Approximate values from a learned model for possibly hypothetical materials

Be5Zn2CdI17Cl (space group P1); ML-r²SCAN; r2SCAN electronic dielectric constant: 3.71
BiVO4 (space group Pnna), (121) surface, from the bulk band edges; ML-HSE06; ionization potential (IP): 8.12 eV
monolayer ZrS3 on Cd(0001); ML-r2SCAN+rVV10; Wad (unrelaxed): 0.46 J/m^2
C6H8N6O4 (space group P-1); ML-r2SCAN+rVV10; electron effective mass: 5.2 mₑ
Hf3Sr in contact with amorphous SiO2; ML-r²SCAN (remark: a learned potential made the glass; this method failed a lab check); metal gate effective work function: 2.88 eV
film of V (110) on Ti-terminated aluminium diboride-type TiB2 (0001); ML-r2SCAN+rVV10 (remark: this method failed a lab check); reversible work per unit area to separate the interface into two free surfaces: 5.07 J/m^2
aluminum gallium phosphide Al3GaP4 (space group P-43m), P interstitial; ML-HSE06 (remark: further charges may be stable); charge-state transition level (0/−) referenced to the VBM: 1.48 eV
Sb (0001) contact to h-BN monolayer; ML-r2SCAN+rVV10; Wad (unrelaxed): 0.23 J/m^2
K3V(O2)4 (space group I-42m); ML-r²SCAN; r2SCAN electronic dielectric constant: 2.79
calcium technetium iridium oxide Ca4Tc3Ir2O16 (space group I-4m2); ML-r²SCAN; modulus of rigidity: 76 GPa
a-Co–Sn–Ta (72 at.% Co, 17 at.% Sn and 11 at.% Ta); ML-r²SCAN (remark: a learned potential made the glass); volumetric mass density: 10.14 g/cm3
SiSeS (space group Cmmm), Sb replacing Si; ML-HSE06 (remark: further charges may be stable); charge-state transition level (0/−) referenced to the VBM: 1.67 eV